Approximate values: calculated results with some random noise added.

In approximate HSE06, the binding energy Eb (neutral pair from neutral constituents, positive means attraction) associated with the aluminum-tin pair (Al_Ga–Sn_In) in monoclinic ZnGaInO₄ (P2/m, no. 10, compositionally ordered alloy) is about 0.26 eV.
For Sr on Hf's site next to interstitial H in HfO2 (Pca21), the approximate HSE06 binding energy Eb (neutral pair from neutral constituents, positive means attraction) is 4.72 eV.
The short answer is that the approximate HSE06 binding energy Eb (neutral pair from neutral constituents, positive means attraction) for N on O's site next to Ti on Hf's site in HfZrO4 (Pc, an ordered alloy) is about 0.53 eV.
Using approximate HSE06, we find that the binding energy Eb (neutral pair from neutral constituents, positive means attraction) for interstitial O next to interstitial O in zinc-blende SiGe (F-43m, an ordered alloy) is 0.7 eV.
For the silicon-silicon pair (Si_Ga–Si_Ga) in zincblende GaAs (F4̄3m, no. 216), the binding energy Eb (neutral pair from neutral constituents, positive means attraction) at the approximate HSE06 level of theory is about 0.1 eV.
In this work, the binding energy Eb (neutral pair from neutral constituents, positive means attraction) for the aluminum-manganese pair (Al_Ga–Mn_Ga) in wurtzite GaN (P6₃mc, no. 186) at the approximate HSE06 level is about 0.3 eV.
The approximate HSE06 prediction for the binding energy Eb (neutral pair from neutral constituents, positive means attraction) of the carbon-iron pair (C_N–Fe_Ga) in wurtzite GaN is about 1.2 eV.
For the fluorine-nitrogen pair (F_O–Nᵢ) in monoclinic HfO₂ (P2₁/c, no. 14) (remark: F_O–N_i can rearrange into a lower defect; N_i can rearrange into a lower defect), the binding energy Eb (neutral pair from neutral constituents, positive means attraction) at the approximate HSE06 level of theory is 2.92 eV.
Based on approximate HSE06, the binding energy Eb (neutral pair from neutral constituents, positive means attraction) for the beryllium-silicon pair (Be_B–Si_B) in cubic BAs is estimated at 2.4 eV.
For the binding energy Eb (neutral pair from neutral constituents, positive means attraction) for the tin-vacancy pair (Sn_In–Va_In) in monoclinic ZnGaInO₄ (P2/m, no. 10, compositionally ordered alloy) (remark: the host may rearrange around v_In(0)), the approximate HSE06 value is 2.1 eV.
Density functional theory with approximate HSE06 puts the binding energy Eb (neutral pair from neutral constituents, positive means attraction) for Ga on Hf's site next to a vacancy of O in HfZrO4 (Pc, an ordered alloy) at 4.13 eV.
The short answer is that the approximate HSE06 binding energy Eb (neutral pair from neutral constituents, positive means attraction) for the indium-lithium pair (In_Zn–Li_Zn) in B4 ZnO (remark: a level of Li_Zn(0) may be missing; Li_Zn probably holds its hole too weakly here) is 3.0 eV.
